Estimates for ideal, clean interfaces

At the ML-predicted r2SCAN+rVV10 level, platinum(001) deposited on titanium monoboride (210) (FeB type) (remark: this method has passed no lab check, and failed one on pairs that react) shows a work of interfacial separation per unit area of 5.4 J/m².